Task: estimate the ML-r2SCAN and r2SCAN+rVV10 result for CuCdBe4KTe6 in P3m1.
Answer: static dielectric constant 9.6

Task: estimate the ML-r2SCAN meta-GGA result for Ta2FrRb3Cs2O8 in R3.
Answer: static dielectric constant 7.7

Q: What does ML-r2SCANh give for CuLuO2 in R-3m?
A: The static dielectric constant is 9.8.

Q: What does ML-r2SCAN meta-GGA give for V2Ca2O7 in P1?
A: The static dielectric constant is 12.8.

Task: estimate the ML-r2SCAN meta-GGA result for AlZnKS3 in Cc.
Answer: static dielectric constant 8.1

Q: What does ML-r2SCAN0 give for ordered CsVMo0.5W0.5O6 in R-3m?
A: The static dielectric constant is 23.7.

Q: What does ML-r2SCAN meta-GGA give for In5Hg4KS12 in P1?
A: The static dielectric constant is 13.7.

Task: estimate the ML-r2SCAN and HSE06 result for RuLa2NaO6 in P2_1/c.
Answer: static dielectric constant 20.9

Task: estimate the ML-r2SCAN meta-GGA result for VBiO4 in Pnc2.
Answer: static dielectric constant 44.5

Task: estimate the ML-r2SCAN meta-GGA result for CaGa2C2 in P-3m1.
Answer: static dielectric constant 20.0

Q: What does ML-r2SCAN meta-GGA give for Ag6AsS5I in Cc?
A: The static dielectric constant is 12.6.

Task: estimate the ML-r2SCAN and r2SCAN+rVV10 result for Cd2CaSe3 in Imm2.
Answer: static dielectric constant 8.3

Q: What does ML-r2SCAN meta-GGA give for AlBiSr2Te5 in Cmc2_1?
A: The static dielectric constant is 23.6.

Task: estimate the ML-r2SCAN meta-GGA result for ScInB2O6 in C2/c.
Answer: static dielectric constant 11.1

Task: estimate the ML-r2SCAN0 result for Sn2Ge19Sb4Br8 in P-43n.
Answer: static dielectric constant 14.3

Task: estimate the ML-r2SCAN meta-GGA result for CaHfAs2O8 in I-4m2.
Answer: static dielectric constant 11.4

Q: What does ML-r2SCAN+rVV10 give for SnK4O4 in P-1?
A: The static dielectric constant is 7.1.

Task: estimate the ML-r2SCAN meta-GGA result for GaAu3BaS4 in Pbca.
Answer: static dielectric constant 11.5

Task: estimate the ML-r2SCAN and r2SCAN+rVV10 result for LiClSe4·3H2O in P6_3mc.
Answer: static dielectric constant 7.9

Task: estimate the ML-r2SCAN meta-GGA result for ordered Hg0.75Cd0.25Se in C2.
Answer: static dielectric constant 20.1

Task: estimate the ML-r2SCAN meta-GGA result for Sr2ErNbO6 in P21/c.
Answer: static dielectric constant 31.2

Q: What does ML-r2SCAN and HSE06 give for LiPO2F2 in P4_2/n?
A: The static dielectric constant is 3.84.

Q: What does ML-r2SCAN meta-GGA give for TaScO3S in P4/nmm?
A: The static dielectric constant is 32.3.

Q: What does ML-r2SCAN and HSE06 give for RuSiAs3O11 in R-3c?
A: The static dielectric constant is 5.80.

Task: estimate the ML-r2SCAN+U and HSE06 result for Co15O28 in P-1.
Answer: static dielectric constant 12.2

Task: estimate the ML-r2SCAN+U and HSE06 result for PbFeF6 in R-3.
Answer: static dielectric constant 9.4

Q: What does ML-r2SCAN+rVV10 and HSE06 give for Cr2BaSe4 in Pmmn?
A: The static dielectric constant is 11.8.

Task: estimate the ML-r2SCAN meta-GGA result for Zr4YLa3O14 in R-3m.
Answer: static dielectric constant 34.0

Q: What does ML-PBEsol+U give for Fe9Mg3O16 in I-42d?
A: The static dielectric constant is 16.1.

Task: estimate the ML-r2SCAN+rVV10 result for Al2Zr2O5(OH)4 in P1.
Answer: static dielectric constant 11.9

Task: estimate the ML-r2SCAN+U and HSE06 result for AlCoZnO4 in P4_122.
Answer: static dielectric constant 8.7

Q: What does ML-r2SCAN+U give for NiFe11Al11PrO48 in P-1?
A: The static dielectric constant is 18.8.